Rough figures, taken from calculations and perturbed at random

o-HfO₂ (space group Pca2₁), Al-Ta pair (Al_Hf–Ta_Hf) by approximate HSE06 hybrid DFT → binding energy (positive if they attract) (between neutral defects) 3.97 eV